# Values estimated by a neural network (not calculations)

Calculations on Al replacing Zn in monoclinic ZnBe2Se3 (Cc) with ML-r²SCAN with HSE06 band edges (remark: further charges may be stable) yield an ε(0/+) − Ev of 3.26 eV.
Calculations on the cubic WMoCr4 (100) surface (F-43m) with ML-RPBE yield a surface formation energy of 3.04 J/m².
Calculations on Li replacing Be in tetragonal Cd3BeTe4 (I-42m) with ML-r²SCAN+rVV10 with HSE06 band edges (remark: further charges may be stable) yield an ε(-/0) − Ev of 0.07 eV.
With ML-HSE06, we obtain for orthorhombic Ca3MgGe2O8 (Fddd) an ε_inf of 3.04.
Calculations on the orthorhombic TaNb6Rh (011) surface (Amm2) with ML-r2SCAN yield a work function Φ of 3.82 eV.
Calculations on Cd(0001) on Li3PO4(110) (lithiophosphate structure) with ML-r²SCAN+rVV10 (remark: this method failed a lab check) yield a W_sep of 0.34 J/m².
With ML-GW (G₀W₀@r²SCAN), we obtain for tetragonal BaAl2Se4 (P4/nbm) a predicted energy band gap of 4.63 eV.
Calculations on NiAl in contact with AlGaAs2(001) with ML-r2SCAN yield an energy per unit interface area of 1.35 J/m².
Calculations on monoclinic Cu3Bi3Te2Se12 (C2/m) with ML-r²SCAN+rVV10 yield an elastic shear modulus of 16.4 GPa.
Calculations on trigonal CsScGeAt6 (P312) with ML-r²SCAN+rVV10 yield an effective mass of holes of 5.0 mₑ.
With ML-r2SCAN, we obtain for Ra2HIO6 (Cm) a predicted energy band gap of 2.85 eV.
With ML-r2SCAN, we obtain for rhombohedral KAl2SnBi3 (R3m) (remark: without LO-TO splitting) a top zone-centre optical mode of 291 cm⁻¹.
With ML-r2SCAN, we obtain for tetragonal VRhAl2 (P4/mmm) a resistivity ρ at 300 K of 17.3 μΩ cm.
With ML-r2SCAN, we obtain for a neutral vacant Co site in monoclinic Co3Ni4Pt2 (C2/m) (Co-rich conditions) a formation enthalpy of 1.52 eV.
With ML-HSE06, we obtain for the trigonal Cs3V5O14 (11-21) surface (P31m) (from the bulk band edges) an ionization potential (IP) of 8.04 eV.
With ML-r2SCAN, we obtain for ZrO2 covered by Au3Pd (remark: a learned potential made the glass; this method failed a lab check) a metal gate effective work function of 4.93 eV.
With an ML model of a dielectric-dependent hybrid with spin–orbit coupling, we obtain for the Ba0.5Ca0.5Zr0.75Ge0.25O3/CaZrO3 heterojunction on a (001) LaInO3 substrate (remark: this method failed a lab check) a valence band offset Ev(first layer) − Ev(second layer) of 0.01 eV.
Calculations on amorphous Ga0.9Nb0.1O1.6 with ML-r²SCAN+rVV10 (remark: a learned potential made the glass) yield a volumetric mass density of 5.14 g/cm³.
Calculations on amorphous Zn0.42Al0.24Sn0.21Ga0.13O1.395 with ML-r2SCAN (remark: a learned potential made the glass) yield a dielectric constant κ (static) of 12.2.
Calculations on MgWO4(11-1)/Ca2PI(10-14) with ML-r²SCAN+rVV10 with HSE06 band edges yield a valence band offset Ev(film) − Ev(substrate) of -3.76 eV.
Calculations on Al(111) deposited on SrHfO3(001) with ML-r²SCAN+rVV10 with HSE06 band edges yield an n-type SBH of 1.36 eV.
With ML-HSE06, we obtain for amorphous Te0.67La0.33O1.835 (remark: a learned potential made the glass) a predicted Eg (with band tails) of 3.82 eV.
With ML-r2SCAN, we obtain for cubic ThPtSi (F-43m) (calculated at 300 K) an isotopically pure lattice thermal conductivity of 2.32 W/(m·K).
With ML-r²SCAN with HSE06's shift, we obtain for amorphous Al19Te59S22 (remark: a learned potential made the glass; this method failed a lab check) a predicted Tauc optical gap of 0.70 eV.